Surrogate-model predictions

At the ML-estimated HSE06 level, the Ag–Ga complex (Ag_C–Ga_C) in 4H-SiC (remark: shallow levels aren't counted) shows a transition level above valence band (+1/0) of 0.87 eV.